Throughout this document, values are a machine-learned model's estimates of what the named functional would produce, not calculations or measurements. Some random noise has been added.

Going by ML-estimated HSE06, the pairwise binding energy for a single Ag interstitial paired with one C atom in an interstitial position at nearest-neighbour distance in GeO2 (P42/mnm) (remark: all defects neutral) should be 1.79 eV.
In the ML-estimated HSE06 description of a complex of a single Ru atom replacing Al and the Ru_i defect at nearest-neighbour separation in Al2O3 (C2/m), the pairing energy (isolated neutral defects minus neutral pair, positive if bound) is 1.5 eV.
Checked the ML-estimated HSE06 pairing energy (isolated neutral defects minus neutral pair, positive if bound) for the nearest-neighbour configuration of a single Nb interstitial and N at an interstitial site in Ge (Fd-3m) and got 2.5 eV.
For S at an interstitial site held at a single N4V defect in germanium, we find the ML-estimated HSE06 attachment energy (one extra neutral interstitial joining a neutral cluster, positive if bound) to be 1.8 eV.
ML-estimated r2SCAN interfacial segregation energy (energy at the preferred interface site, taking the semiconductor interior as zero) for the HfRu (relaxed from COD 1538250)/Si(001) heterointerface hosting the S_Si substitutional defect (remark: an idealized interface): -1.86 eV.
For an interstitial C atom at the PtIn2/Si(111) interface (remark: an idealized interface), the segregation energy (energy change on moving the dopant from inside the semiconductor to its most stable interface site) at the ML-estimated r2SCAN level of theory is -1.6 eV.
